ML estimates for real and hypothetical materials.

[ML-DFT (r2SCAN)] Cs2Li2TiS4 [P4_2/mcm], (001) surface plane: surface energy γ = 0.23 J m-2
[ML-r2SCAN+rVV10 with HSE06 band edges] HfO2 (100) [Pca2_1] with a Cr2AlC (0001) [P6_3/mmc] overlayer (remark: this method failed a lab check): n-type Schottky barrier = 1.69 eV
[ML-DFT-LDA] Ti3Si7 [Cmcm], (010) surface plane: surface energy γ = 1.81 J m-2
[ML-DFT (r2SCAN)] ordered Zr0.75Hf0.25N [P4/mmm]: bulk modulus = 268 GPa
[ML-r2SCAN+rVV10 with HSE06 band edges] Ir (111) on a BeO (11−20) (wurtzite structure) substrate: n-type Schottky barrier = 5.76 eV
[ML-r2SCAN+rVV10] NbSe2 (0001) [P6_3/mmc] deposited on HfN (100) [Fm-3m] (remark: this method failed a lab check): work of separation W_sep = 2.10 J m-2
[ML-DFT (r2SCAN)] SmV3O6 [C2/m]: enthalpy of formation = -2.91 eV atom⁻¹
[ML-DFT (r2SCAN)] Th5PbPt4 [Immm], (010) surface plane: energy of nitrogen adsorption with the regularized-restored SCAN (r²SCAN) functional = -1.89 eV
[ML-r2SCAN+U] Ca4CrRhV2O12 [P-1] (remark: without LO-TO splitting): maximum zone-center phonon frequency (no LO-TO splitting) = 779 1/cm
[an ML model of a dielectric-dependent hybrid+SOC] K0.5Ag0.5NbO3/KTa0.5Nb0.5O3 on GdScO3(001) (remark: this method failed a lab check): conduction-band offset (KTa0.5Nb0.5O3 minus K0.5Ag0.5NbO3) = 0.20 eV
[ML-DFT (r2SCAN)] WN on InGaP2(110): interface energy = -0.97 J m-2
[ML-r2SCAN+rVV10] glassy 41Al2O3-39Ta2O5-20Y2O3 (mol%) (remark: a learned potential made the glass): elastic modulus = 115 GPa
[ML-r2SCAN+U+rVV10] LiInCl6 [R-3], (0001) surface plane: surface energy γ = 0.12 J m-2
[ML-DFT (r2SCAN)] glassy 68.1Y2O3-31.9WO3 (mol%) (remark: a learned potential made the glass): dielectric constant κ (static) = 18.3
[ML-r2SCAN+rVV10] amorphous As38Al23Sr23La16 oxide (remark: a learned potential made the glass): formation energy = -2.74 eV atom⁻¹
[ML-r2SCAN+U] BaCe2Te2S2 [Pnma], at 300 K: isotope-pure lattice thermal conductivity (LTC) = 1.60 W/m·K